Rough figures, taken from calculations and perturbed at random

The S(N)-Zr(Al) complex in wurtzite AlN in P6_3mc was studied in approximate HSE06, where its (+/2+) level's depth below the conduction band minimum equals 1.99 eV.

Mg on C's site next to O on C's site in C in Fd-3m was studied in approximate HSE06, where its (2−/−) level's depth below the conduction band minimum equals 0.86 eV.

Al on Ti's site in tetragonal SrTiO3 in I4/mcm was studied in approximate HSE06 (remark: sensitive to the host's soft mode; the perfect host can distort, which the reference lacks), where its (−/+) level's depth below the conduction band minimum equals 2.07 eV.